Values estimated by a neural network for materials that may not exist (not simulated directly):

Compound  Method  Specific interfacial energy [J/m2]
Eu on H-terminated diamond(001)  ML-r2SCAN  0.60